{"formula": "triclinic La₃YCd₂O₈", "sg": "P1̄, No. 2", "xc": "ML-DFT-r2SCAN", "ε∞ (r2SCAN)": 4.2}
{"formula": "body-centered cubic Sr", "case": "dilute solid solution of copper", "xc": "ML-DFT-r2SCAN", "dissolution energy from the elemental solute [eV]": 0.9}
{"formula": "Pt3Sn(111) on ZnTiO3(10−14) (ilmenite structure)", "xc": "ML-r2SCAN+rVV10 with HSE06 band edges", "barrier height ΦBn [eV]": 1.7}
{"formula": "NaZn(SeO4)F", "sg": "C2/c", "xc": "ML-DFT-r2SCAN", "remark": "without LO-TO splitting", "highest-frequency Γ mode without LO–TO splitting [cm⁻¹]": 899}
{"formula": "monoclinic La₄SiAs₂Te", "sg": "P2/m, No. 10", "case": "pair of As_Si and Si_As antisite defects, charge: 0", "xc": "ML-r2SCAN+rVV10", "formation energy of a close antisite pair [eV]": -0.1}
{"formula": "Co₀.₇₁Fe₀.₁₉Y₀.₁ amorphous alloy", "xc": "ML-DFT-r2SCAN", "remark": "a learned potential made the glass; the modulus is about 15% above a fully relaxed glass's", "E [GPa]": 125}
{"formula": "platinum digermanide/boron arsenide (110) stack", "xc": "ML-DFT-r2SCAN", "interfacial energy σ [J m-2]": 1.1}
{"formula": "hafnium diboride/Ga₂AsP(001) stack", "xc": "ML-DFT-r2SCAN", "interfacial energy σ [J m-2]": 1.7}
{"formula": "Fe₀.₈₂Ta₀.₁₈ amorphous alloy", "xc": "ML-DFT-r2SCAN", "remark": "a learned potential made the glass; the modulus is about 15% above a fully relaxed glass's", "E [GPa]": 151}
{"formula": "glassy 50Al2O3·22.4Sc2O3·27.6GeO2", "xc": "ML-r2SCAN+rVV10", "remark": "a learned potential made the glass", "formation energy relative to the pure elements [eV/atom]": -3.1}
{"formula": "monoclinic VMo₃O₁₁F", "sg": "Pc, No. 7", "case": "(210) slab", "xc": "ML-r2SCAN+rVV10", "valence band maximum below the vacuum level [eV]": 8.6}
{"formula": "orthorhombic Cu₂BeSnSe₄", "sg": "Pmn2₁, No. 31", "xc": "ML-DFT-r2SCAN", "ε∞ (r2SCAN)": 11}